Machine-learning estimates, not calculations

SrMg$_{2}$Sb$_{2}$ (0001) (P$\bar{3}$m1) with a ScSi (001) (Cmcm) overlayer | ML-estimated r2SCAN+rVV10 (remark: this method failed a lab check: work of separation) | work of separation (WoS) 0.97 J/m2
Pnma PtSi(101) on I4/mmm Sr4As2O(101) | ML-estimated r2SCAN+rVV10 (remark: this method failed a lab check: work of separation) | work of separation (WoS) 1.55 J/m2